Estimates, from a fitted model

Columns: ML-estimated thermal conductivity [W m⁻¹ K⁻¹]; ML-estimated shear modulus [GPa]; ML-estimated melting point T_m [kelvin]; ML-estimated enthalpy of formation ΔH_f [eV/atom]
NiH<sub>4</sub>SeO<sub>6</sub> is 2.28 24.2 701 -1.0
BaNa2S2 is 3.20 22.6 1566 -1.7
LiYS2 is 3.29 30.9 1798 -2.1
nickel copper fluoride Ni<sub>0.8</sub>Cu<sub>0.2</sub>F<sub>2</sub> is 5.2 41.6 1351 -2.2
tetragonal thallium bismuth selenide Tl<sub>9</sub>BiSe<sub>6</sub> [I4/mcm, no. 140] is 0.360 12.7 808 -0.34
RbBi(WO4)2 is 1.36 35.7 1244 -2.1
NaAuS2 is 1.54 12.1 851 -0.53
rubidium cerium manganese oxide RbCeMnO<sub>4</sub> is 2.69 44.6 1646 -2.8
holmium indium oxide Ho<sub>3</sub>In<sub>5</sub>O<sub>12</sub> is 6.6 68 2243 -2.7
lithium manganese silicide LiMnSi is 5.1 44.3 1254 -0.30
SrAsPbS<sub>3</sub>F is 0.70 18.5 982 -1.4
CeSbS<sub>2</sub>O is 0.91 29.6 1413 -1.9
Ga2S2.85Se0.15 is 2.13 24.3 1346 -1.0
zirconium titanium cobalt antimonide Zr<sub>0.87</sub>Ti<sub>0.13</sub>CoSb is 11.4 80 1862 -0.77
CdCl2O6 is 1.65 10.9 526 -0.38
As<sub>0.25</sub>Sb<sub>0.75</sub> is 5.7 24.1 820 -0.03